All results below come from a machine-learned surrogate that estimates what the named method would give; none is a calculation or measurement. Some random noise has been added.

Entry for the 1NN complex of the Pt interstitial with one Bi atom in place of a host Zn atom in InGaZnO4 (P2/m) (remark: all defects neutral): ML-predicted HSE06 defect-defect binding energy = about 0.6 eV.
The ML-predicted HSE06 result for the pair binding energy of interstitial Ni paired with one N atom in place of a host Si atom at nearest-neighbour distance in Si (remark: all defects neutral) is about 1.0 eV.
Based on ML-predicted r2SCAN, the work of separation after relaxation for the Nb(110)-on-Ta-ended Ta2B(001) (CuAl2 structure) interface carrying B at 0.44 monolayer coverage (remark: not checked against measurements) is estimated at 4.3 J/m².
The entry for Nb(110) in contact with TiAl-ended Ti3AlC(111) (antiperovskite structure) across an interface containing B at 1/4 monolayer coverage (remark: not checked against measurements) records the ML-predicted r2SCAN work of separation after relaxation as 4.6 J/m2.
Question: For the vacancy-dopant cluster Al4V in germanium with interstitial Zr attached, what is the trapping energy (energy released when the neutral cluster binds one more neutral interstitial) in ML-predicted HSE06? Answer: 1.71 eV.
Turning to a vacancy on the Ga sublattice in GaN (P63mc) after capturing Ru at an interstitial site (remark: all defects neutral), the ML-predicted HSE06 pair binding energy amounts to about 8.6 eV.
We consider the Rh/Si(111) interface with an extra Cl atom between lattice sites (remark: an idealized interface), for which the ML-predicted r2SCAN bulk-to-interface transfer energy (dopant energy at the best interface site minus that in the semiconductor) is about -3.4 eV.
